Predictions of a model fitted to DFT for known or invented materials (not simulated directly).

Calculations on Sn0.125Si0.875/Ge0.90625Si0.09375, (110) orientation, at the in-plane lattice constant of Ge with ML-HSE06+SOC (remark: this method failed a lab check) yield a VBO (first layer relative to the second layer) of -0.4 eV.
Calculations on ZnSe0.5625S0.4375/GaP, (001) orientation, at the in-plane lattice constant of ZnS with ML-HSE06+SOC (remark: this method failed a lab check) yield a VBO (first layer relative to the second layer) of -0.5 eV.
With ML-HSE06+SOC, we obtain for In0.1875Al0.125Ga0.6875As0.625P0.375/AlAs, (001) orientation, at the in-plane lattice constant of GaSb (remark: this method failed a lab check) a VBO (first layer relative to the second layer) of 0.3 eV.
Calculations on Cd0.25Zn0.75O/Mg0.375Zn0.625O on GaN(0001) with ML-HSE06+SOC (remark: this method failed a lab check) yield a VBO (first layer relative to the second layer) of 0.4 eV.
With ML-HSE06+SOC, we obtain for InP0.8125As0.1875/Zn0.375Cd0.0625Mg0.5625S0.4375Se0.5625, (001) orientation, at the in-plane lattice constant of InP (remark: this method failed a lab check) a VBO (first layer relative to the second layer) of 1.1 eV.
With ML-HSE06+SOC, we obtain for InAs/In0.4375Al0.5625As0.8125P0.1875, (001) orientation, at the in-plane lattice constant of InAs0.5P0.5 (remark: this method failed a lab check) a VBO (first layer relative to the second layer) of 0.3 eV.
With ML-HSE06+SOC, we obtain for GaSb/Al0.6875Ga0.3125As0.4375Sb0.5625 on InP(001) (remark: this method failed a lab check) a VBO (first layer relative to the second layer) of 0.7 eV.
With ML-HSE06+SOC, we obtain for ZnTe/Mg0.5Hg0.5Se, (001) orientation, at the in-plane lattice constant of InP (remark: this method failed a lab check) a VBO (first layer relative to the second layer) of 0.9 eV.
With ML-HSE06+SOC, we obtain for Hg0.125Mg0.875S0.1875Se0.5Te0.3125/Mg0.5Cd0.5Te, (110) orientation, at the in-plane lattice constant of CdTe (remark: this method failed a lab check) a VBO (first layer relative to the second layer) of -0.3 eV.
Calculations on Si0.625Ge0.375/Si0.78125Ge0.21875 on Ge(001) with ML-HSE06+SOC (remark: this method failed a lab check) yield a VBO (first layer relative to the second layer) of 0.1 eV.
With ML-HSE06+SOC, we obtain for GaSb0.625As0.375/InP, (001) orientation, at the in-plane lattice constant of GaSb (remark: this method failed a lab check) a VBO (first layer relative to the second layer) of 0.7 eV.
With ML-HSE06+SOC, we obtain for Ge0.75Si0.25/Ge0.6875Si0.3125, (001) orientation, at the in-plane lattice constant of Ge0.9Sn0.1 (remark: this method failed a lab check) a VBO (first layer relative to the second layer) of 0.0 eV.
Calculations on In0.375Al0.4375Ga0.1875As0.5625Sb0.4375/Al0.8125In0.1875Sb, (001) orientation, at the in-plane lattice constant of Al0.625Ga0.375Sb with ML-HSE06+SOC (remark: this method failed a lab check) yield a VBO (first layer relative to the second layer) of -0.1 eV.
With ML-HSE06+SOC, we obtain for ZnS/MgSe, (001) orientation, at the in-plane lattice constant of ZnSe (remark: this method failed a lab check) a VBO (first layer relative to the second layer) of 0.3 eV.
With ML-HSE06+SOC, we obtain for In0.25Al0.5625Ga0.1875N/Al0.875Ga0.125N on AlN(0001) (remark: this method failed a lab check) a VBO (first layer relative to the second layer) of 0.7 eV.
Calculations on Si/Si0.4375Ge0.5Sn0.0625, (001) orientation, at the in-plane lattice constant of Si with ML-HSE06+SOC (remark: this method failed a lab check) yield a VBO (first layer relative to the second layer) of -0.7 eV.